Output of a DFT surrogate for possibly hypothetical materials (not simulated directly)

| Crystal | Symmetry | Method | Vibrational free energy at 100 K [meV atom⁻¹] |
|---|---|---|---|
| KAlF$_{4}$ | Pnma | ML-r2SCAN | 56.6 |
| SrSb$_{2}$Ge$_{2}$ | I4/mmm | ML-r2SCAN | 10.0 |
| Ba5Au2O8 | I4/mmm | ML-r2SCAN | 40.2 |
| Pd$_{2}$Ni$_{2}$GeW | Cc | ML-r2SCAN | 26.6 |
| Mg$_{7}$HgZn$_{8}$Si$_{16}$As$_{32}$ | I-4 | ML-r2SCAN | 36.0 |
| RbKV$_{2}$O$_{6}$ | C2/c | ML-r2SCAN | 60.8 |
| MnS$_{2}$ | Pa-3 | ML-r2SCAN | 37.0 |
| Ag$_{2}$ScInTe$_{4}$ | I-4 | ML-r2SCAN | 8.6 |
| CuErS$_{2}$ | C2/m | ML-r2SCAN | 29.3 |
| LaNbFeB$_{2}$ | Cmcm | ML-r2SCAN | 54.6 |
| Ga$_{5}$Se$_{8}$ | F-43m | ML-r²SCAN+rVV10 | 20.9 |
| Mg$_{4}$Al$_{3}$Cr$_{5}$Sn$_{2}$Se$_{20}$ | Pbca | ML-r2SCAN | 29.0 |
| FOsO3 | R3c | ML-r2SCAN | 69.0 |
| CuAu$_{2}$O$_{4}$ | I4$_{1}$/a | ML-r2SCAN | 62.5 |
| C5H5Ag2Cl2NS | P21/c | ML-r²SCAN+rVV10 | 161.8 |
| BaCuNi$_{2}$AuF$_{11}$ | P4/m | ML-r²SCAN+U | 44.0 |
| AgC$_{3}$N$_{2}$H$_{6}$Ta | P-1 | ML-r²SCAN+rVV10 | 192.0 |
| CsKLi$_{2}$Th$_{2}$O$_{6}$ | P-1 | ML-r2SCAN | 48.7 |
| K$_{2}$Pd$_{3}$P$_{2}$ | P4$_{2}$/nmc | ML-r2SCAN | 22.8 |
| BaBiAlSe4 | P21/m | ML-r²SCAN+rVV10 | 17.1 |
| B$_{2}$CoMnO$_{6}$ | R-3 | ML-r²SCAN+U | 103.1 |
| AlCrH6 | R-3 | ML-r²SCAN+U | 177.6 |
| Ca$_{3}$Zn$_{3}$S$_{2}$O$_{12}$ | Ia-3d | ML-r2SCAN | 77.0 |
| K$_{2}$Ba$_{2}$Te$_{3}$ | R-3m | ML-r²SCAN+rVV10 | 5.3 |